Surrogate-model predictions

Within ML-r2SCAN, Ta migration by the interstitial mechanism in ZnSe (space group F-43m) (zinc-blende, charge +3) is found to have a migration barrier of 1.32 eV.
Within surrogate r2SCAN, interstitial copper diffusion in Al2O3 (space group C2/m, #12) (θ-phase, q = +2) is found to have a migration barrier of 0.32 eV.